{"compound": "C8H11ClCuBi2O3S", "space_group": "No. 2", "method": "ML-r²SCAN+rVV10 shifted to the HSE06 gap", "Δn(λ → ∞)": 0.187}